Approximate values from a learned model for known or invented materials:

[ML-r2SCAN] YTm6Ta8Zn7Ni19 [P4/mmm]: elastic constant (C33) = 188 GPa
[ML-r2SCAN] NbFe2Rh3 [P4/nmm]: elastic constant (C33) = 307 GPa
[ML-r2SCAN] tetragonal Ca3 Mg2 [No. 123]: elastic constant (C33) = 31 GPa
[ML-r2SCAN] orthorhombic Ag1 Ca1 La1 Ni1 [No. 38]: elastic constant (C33) = 66 GPa